{"formula": "PtN2C2", "sg": "Pnnm", "case": "at 300 K", "xc": "ML-DFT (r2SCAN)", "phonon thermal conductivity of the isotopically pure crystal [W/(m K)]": 12.2}
{"formula": "Pb2V2O7", "sg": "P-1", "case": "(001) surface, from the bulk band edges", "xc": "ML-hybrid DFT (HSE06)", "IP [eV]": 7.20}
{"formula": "ZnW7", "sg": "Im-3m, #229", "xc": "ML-r²SCAN+rVV10", "modulus of elasticity in shear [GPa]": 141}
{"formula": "β-(In0.125Ga0.875)2O3/β-Al0.75In0.5Ga0.75O3, pseudomorphic on β-Al0.25Ga1.75O3(001)", "xc": "an ML model of a dielectric-dependent hybrid + SOC", "remark": "this method failed a lab check", "VBM of β-In0.25Ga1.75O3 relative to β-Al0.75In0.5Ga0.75O3 [eV]": -0.11}
{"formula": "YIn2Ge2As2", "sg": "R-3m", "xc": "ML-r²SCAN+rVV10", "formation energy from the elements [eV atom⁻¹]": -0.52}
{"formula": "InAs(110)/ZrVSi interface", "xc": "ML-DFT (r2SCAN)", "γ_int [J/m2]": 0.23}
{"formula": "In0.125Ga0.875As/GaAs0.5P0.5 on GaAs(001)", "xc": "ML-HSE06 + SOC", "remark": "this method failed a lab check", "VBM of In0.125Ga0.875As relative to GaAs0.5P0.5 [eV]": 0.21}
{"formula": "Ir(001) on V2C(111)", "xc": "ML-r²SCAN+rVV10", "remark": "this method failed a lab check", "work of separation W_sep [J/m2]": 5.10}
{"formula": "Sr10Ca8YMg", "sg": "Pm", "case": "(021) surface", "xc": "ML-DFT (r2SCAN)", "surface formation energy [J/m2]": 0.45}
{"formula": "Zr8GeIr2Pb2O9(10-10) slab", "sg": "P-6, #174", "xc": "ML-DFT (r2SCAN)", "WF [eV]": 3.61}
{"formula": "KZrO2", "sg": "R-3m", "case": "(01-18) surface", "xc": "ML-DFT (r2SCAN)", "surface formation energy [J/m2]": 0.48}
{"formula": "TaMn2NiPt2Cl", "sg": "P3m1, #156", "xc": "ML-DFT (r2SCAN)", "modulus of elasticity in shear [GPa]": 23.8}
{"formula": "Zr3In7", "sg": "C2/m, #12", "xc": "ML-DFT (r2SCAN)", "modulus of elasticity in shear [GPa]": 46.0}
{"formula": "Li7Sb2BrCl4O4", "sg": "P-1, #2", "xc": "ML-r²SCAN+rVV10", "predicted band gap E_g [eV]": 3.97}
{"formula": "ZrI2·6H2O", "sg": "P321, #150", "case": "gold vacancy defect (VAu)", "xc": "ML-DD-RSH-CAM", "remark": "further charges may be stable", "(+/0) defect level above the top of the valence band [eV]": 1.31}
{"formula": "VNiPd24O32", "sg": "P-6, #174", "xc": "ML-r²SCAN+U", "plasma frequency ω_p [eV]": 1.26}
{"formula": "Ti6Ru8Sb3(01-12) slab", "sg": "P3m1, #156", "xc": "ML-RPBE", "E_ads(N) from RPBE [eV]": -1.43}
{"formula": "DyNiSb(110)/Ag4SiO4(111) interface", "xc": "ML-r²SCAN+rVV10 with HSE06 band edges", "remark": "4f levels left out", "VBM of DyNiSb relative to Ag4SiO4 [eV]": 1.27}
{"formula": "AlBiSe3", "sg": "P2_1/m, #11", "xc": "ML-hybrid DFT (HSE06)", "electronic part of the relative permittivity (ε_el)": 7.79}
{"formula": "BaScBrOF5(111) slab", "sg": "C2/m, #12", "xc": "ML-r²SCAN+rVV10", "IP [eV]": 6.76}
{"formula": "GaN(0001)/ScCo interface", "xc": "ML-r²SCAN with HSE06 band edges", "remark": "this method failed a lab check", "φ_Bn [eV]": 0.69}
{"formula": "TiCuGe", "sg": "I4/mmm", "case": "(114) surface", "xc": "an ML model of the study of adsorption in HSE06+D4 (starting from r²SCAN+rVV10's structures)", "E_ads(S) from HSE06+D4 [eV]": -2.09}
{"formula": "melt-quenched amorphous Ta0.38Sr0.32Zr0.3O1.87", "xc": "ML-r²SCAN+rVV10", "remark": "a learned potential made the glass", "mass density ρ_m [g/cc]": 6.18}
{"formula": "Cr2CoC", "sg": "Pnma", "xc": "ML-DFT (r2SCAN)", "room-temperature resistivity [μΩ-cm]": 80}